A fitted model's guesses (not simulated directly).

Q: What does ML-DFT (r2SCAN) give for La2N3Si (Pmm2)?
A: The average elastic wave velocity vm is 3.8 km s⁻¹.

Task: estimate the ML-DFT (r2SCAN) result for Pd2Al (P-3m1).
Answer: average elastic wave velocity vm 2.8 km s⁻¹

Q: What does ML-DFT (r2SCAN) give for ZrCu4Se2S2 (Cc)?
A: The average elastic wave velocity vm is 2.6 km s⁻¹.

Q: What does ML-r²SCAN+U give for PuTh2Sc3InO12 (R3)?
A: The average elastic wave velocity vm is 3.5 km s⁻¹.

Q: What does ML-DFT (r2SCAN) give for Sc3AlSi2NiPt2 (P4/mmm)?
A: The average elastic wave velocity vm is 3.5 km s⁻¹.

Task: estimate the ML-DFT (r2SCAN) result for K2ZnSnSeS3 (P1).
Answer: average elastic wave velocity vm 2.2 km s⁻¹

Task: estimate the ML-r²SCAN+rVV10 result for CuSe2I (P2_1/c).
Answer: average elastic wave velocity vm 1.6 km s⁻¹

Task: estimate the ML-DFT (r2SCAN) result for SrMg3Pt2 (I-4).
Answer: average elastic wave velocity vm 2.1 km s⁻¹

Task: estimate the ML-DFT (r2SCAN) result for TaTiGaCu (P4/mmm).
Answer: average elastic wave velocity vm 2.9 km s⁻¹

Q: What does ML-DFT (r2SCAN) give for Rb5AlP (P4/mmm)?
A: The average elastic wave velocity vm is 1.5 km s⁻¹.

Q: What does ML-DFT (r2SCAN) give for Cu3Pd2Ge2 (C2/m)?
A: The average elastic wave velocity vm is 2.1 km s⁻¹.

Task: estimate the ML-DFT (r2SCAN) result for Ca2RhPd3As4 (P-4m2).
Answer: average elastic wave velocity vm 1.8 km s⁻¹

Q: What does ML-r²SCAN+U give for Ba6Ni8C3O24 (Cm)?
A: The average elastic wave velocity vm is 2.9 km s⁻¹.

Task: estimate the ML-DFT (r2SCAN) result for Na4AgF5 (Immm).
Answer: average elastic wave velocity vm 2.9 km s⁻¹

Task: estimate the ML-DFT (r2SCAN) result for Y5Cr7Ge4Ru (I4mm).
Answer: average elastic wave velocity vm 3.3 km s⁻¹

Task: estimate the ML-DFT (r2SCAN) result for Ba2MgO3 (P-3m1).
Answer: average elastic wave velocity vm 2.8 km s⁻¹